Estimates, from a fitted model

# ML-estimated band gap [eV]; ML-estimated thermal conductivity [W/m·K]; ML-estimated shear modulus [GPa]
Sr2Ge0.94Si0.06O4 is 5.13, 2.13, 44
LiGa3Cl10 is 5.69, 0.99, 6.5
GaSb0.19As0.81 is 0.97, 11.5, 43
CuTi(OH)6 is 3.14, 2.17, 30
Er2HfS5 is 1.44, 1.55, 47
Na2.85Li0.15InAs2 is 0.97, 1.41, 17
Cd0.6Zn0.4H3NO5 is 4.23, 1.10, 12
Cd0.1Ni0.9I2 (P-3m1, trigonal) is 2.14, 1.63, 11
FeAs0.94Ge0.06Se is 0.28, 6.8, 100
Ga0.72In0.28N is 2.38, 32.5, 90
YGe6O6 is 2.31, 2.76, 35
K2Cd2PdBr8 is 2.17, 0.57, 7.2
KYTe2 is 2.44, 2.20, 19
AlP2 is 1.41, 8.5, 60
K2AgPbSe4 is 1.15, 0.55, 11
Tl10Pb3Br16 is 2.82, 0.299, 7.8
Na2HgGeS4 is 2.62, 0.95, 11
Li5FeS4 is 2.11, 3.37, 23
In9AgSe14 is 1.29, 1.37, 15
Na2Mn3Pd3N6O25 is 1.91, 1.96, 16
Zn2TaN2.94O0.06 is 2.55, 6.1, 59
Os11(MnO6)5 is 0.61, 8.8, 80
In1.62Ga0.38Se3 is 1.96, 0.95, 16
NaEuSe2 is 1.42, 1.90, 19
K2Zr6O13 is 5.12, 3.04, 67
TlAs3S5 is 2.06, 0.95, 11
Ce0.95Sb0.05TmS3 is 1.35, 1.11, 37
Eu2MgGe2Se6O is 1.97, 1.02, 20
Ba2Na2Ir3O9 is 0.10, 2.70, 47
BaCu2SbSe4 is 1.49, 0.76, 20
MgCr1.3Co0.7O4 is 2.48, 5.5, 74
KH4C3As3O4 is 3.64, 1.90, 7.9